Learned estimates of DFT results

SiAgSe (Pnna) by ML-r2SCAN+rVV10 -> n-type DOS effective mass 0.53 m_e
Cs2Cl3 (Imma) by ML-DFT (r2SCAN) -> n-type DOS effective mass 13.4 m_e
C16H15PO3S (P-1) by ML-r2SCAN+rVV10 -> n-type DOS effective mass 7.1 m_e
barium hydroxide iodide (Ba(OH)I) (Pnma) by ML-DFT (r2SCAN) -> n-type DOS effective mass 0.44 m_e
CaAgTeCl (R-3m) by ML-r2SCAN+rVV10 -> n-type DOS effective mass 0.39 m_e
Hf4Ga2Te4S2O27 (P-1) by ML-DFT (r2SCAN) -> n-type DOS effective mass 3.1 m_e
MnB4S7 (Cmcm) by ML-r2SCAN+U -> n-type DOS effective mass 2.46 m_e
Na2CuSbS4 (I-42m) by ML-HSE06+SOC -> n-type DOS effective mass 0.80 m_e
ZnGa4TePdS7 (Imm2) by ML-r2SCAN+rVV10 -> n-type DOS effective mass 2.22 m_e
Rb4ZrO4 (P21/c) by ML-r2SCAN+rVV10 -> n-type DOS effective mass 0.50 m_e
AlZn2CdCuSe5 (Cm) by ML-DFT (r2SCAN) -> n-type DOS effective mass 0.128 m_e
C18H10BrFFrNiS10 (P1) by ML-r2SCAN+rVV10 -> n-type DOS effective mass 5.9 m_e